Estimates from a network trained on simulations for real and hypothetical materials.

Within ML-DFT (r2SCAN), a solid solution of gold in aluminum at a temperature of 650 K is found to have a grain-boundary segregation free energy ΔG_seg of -0.4 eV. Within ML-r2SCAN+rVV10, Pmmn CuTe(001) on Imma Ca3GeO(121) (remark: this method failed a lab check) is found to have a work of separation of 1.0 J m-2. Al₃Au₁₁ (P4/mmm) was studied in ML-DFT (r2SCAN), where its rigidity modulus equals 22 GPa. The (123̄2) surface plane of BaCa₂BSbN₂ (R3̄c) was studied in ML-r2SCAN+rVV10, where its IP equals 2.8 eV. P63/mmc Zr2N2S(0001) on R-3m CaCN2(01-12) was studied in ML-r2SCAN+rVV10 with HSE06 band edges, where its barrier height for holes going from the film to the substrate equals 1.0 eV. Within ML-DFT (r2SCAN), the (100) surface plane of Cs₃ThMn₆Tc₂O₂₄ (P1) is found to have a surface energy of 0.3 J m-2. Within ML-DFT (r2SCAN), HoAs (P6₃/mmc) is found to have an intrinsic resistivity at 300 K of 39 uOhm cm. Within ML-DFT (r2SCAN), AlV₈In₇Ru₈ (Cmcm) is found to have a plasma frequency ωp of 2.0 eV. Within ML-r2SCAN, quasi-harmonic to first order, Zn₆Mn₅Hf₃N₁₄ (P3) is found to have an average linear CTE at 300 K (r2SCAN) of 7 ppm/°C. the ZrC/Ge(001) interface was studied in ML-DFT (r2SCAN), where its areal energy density of the interface equals 0.7 J m-2. Within ML-r2SCAN+rVV10, Rb₂Ag₂ThS₄ (C2/m) is found to have an effective mass of holes of 1.2 m0. Within ML-DFT (r2SCAN), ReAl₂Si (P4₂nm) (at 300 kelvin) is found to have a monoisotopic lattice thermal conductivity of 12 W/mK. Within ML-r2SCAN+rVV10, Cs₃RbAcLa₃Se₈ (P1̄) is found to have an effective mass of holes of 1.8 m0. non-crystalline 42ZrO₂-19SiO₂-20TiO₂-19ZnO (mol%) was studied in ML-DFT (r2SCAN) (remark: a learned potential made the glass), where its total dielectric constant (electronic + ionic) equals 18. Within ML-r2SCAN+rVV10, a cubic Nb₃Pt(111)/hexagonal CdS(0001)A stack (remark: this method failed a lab check) is found to have a work of separation of 2.7 J m-2. K₄SrCa₂TlF₁₂ (P1̄) was studied in ML-hybrid DFT (HSE06), where its estimated band gap equals 2.4 eV.